TiCu2Al on ZnO(000-1) / ML-r²SCAN with HSE06 band edges (remark: this method failed a lab check) / Schottky barrier Φn: 0.21 eV
NbPtSi contact to InGaAs₂(001) / ML-r²SCAN with HSE06 band edges (remark: this method failed a lab check) / Schottky barrier Φn: 0.00 eV
PtGa₂ contact to 3C-SiC(001) / ML-r²SCAN with HSE06 band edges (remark: this method failed a lab check) / Schottky barrier Φn: 0.78 eV
Zr3Ir on ZnO(000-1) / ML-r²SCAN with HSE06 band edges (remark: this method failed a lab check) / Schottky barrier Φn: -0.05 eV
V2C on ZnO(0001) / ML-r²SCAN with HSE06 band edges (remark: this method failed a lab check) / Schottky barrier Φn: -0.51 eV
lithium contact to 4H-SiC(0001̄) / ML-r²SCAN with HSE06 band edges (remark: this method failed a lab check) / Schottky barrier Φn: 2.36 eV
NbPt2 on GaP(001) / ML-r²SCAN with HSE06 band edges (remark: this method failed a lab check) / Schottky barrier Φn: 1.19 eV
Hf₃Rh₅ contact to 3C-SiC(001) / ML-r²SCAN with HSE06 band edges (remark: this method failed a lab check) / Schottky barrier Φn: 0.71 eV
LaRu₂ contact to diamond(111) / ML-r²SCAN with HSE06 band edges (remark: this method failed a lab check) / Schottky barrier Φn: 3.96 eV
Gd₃Si₅ contact to H-terminated diamond(110) / ML-r²SCAN with HSE06 band edges (remark: this method failed a lab check; 4f levels left out) / Schottky barrier Φn: 4.30 eV
Cr3Ga on SiGe(001) / ML-r²SCAN with HSE06 band edges (remark: this method failed a lab check) / Schottky barrier Φn: 0.65 eV
MgAu on AlGaN2(10-10) / ML-r²SCAN with HSE06 band edges (remark: this method failed a lab check) / Schottky barrier Φn: 2.16 eV
Ta2AlC on InGaAs2(001) / ML-r²SCAN with HSE06 band edges (remark: this method failed a lab check) / Schottky barrier Φn: -0.23 eV
PtTe contact to β-Ga₂O₃(100) / ML-r²SCAN with HSE06 band edges (remark: this method failed a lab check) / Schottky barrier Φn: 1.06 eV
AuAl2 on GaN(10-10) / ML-r²SCAN with HSE06 band edges (remark: this method failed a lab check) / Schottky barrier Φn: 0.84 eV
Mo3P on In2AsP(001) / ML-r²SCAN with HSE06 band edges (remark: this method failed a lab check) / Schottky barrier Φn: 0.01 eV